Values estimated by a neural network for real and hypothetical materials (not calculations):

Calculations on Sc$_2$Ti$_2$VCu$_{10}$F$_2$ (Pmma, no. 51) with ML-r²SCAN yield an E$_f$ of -0.65 eV atom⁻¹.